Surrogate-model predictions

ML-estimated HSE06 predicts that a complex of substitutional silver and the carbon interstitial in diamond cubic silicon in Fd-3m has an association energy for (Ag_Si–C_i)^+ from Ag_Si^0 + C_i^+ (positive means attraction) of 1.38 eV.
ML-HSE06 predicts that a complex of boron at the beryllium position and the lithium interstitial in bromellite (beryllia) (remark: shallow levels aren't counted) has a (2+/0) CTL above the VBM of 6.04 eV.